Surrogate-model predictions

{"formula": "beta-carborundum", "case": "Sc_C-Sc_Si associate", "xc": "ML-HSE06", "Eb ((Sc_C–Sc_Si)⁺³ from Sc_C⁺² + Sc_Si⁺¹, isolated defects minus complex) [eV]": 1.93}
{"formula": "h-boron nitride", "case": "Br_N-C_B associate", "xc": "estimated HSE06", "Eb ((Br_N–C_B)⁺² from Br_N⁺¹ + C_B⁺¹, isolated defects minus complex) [eV]": 0.19}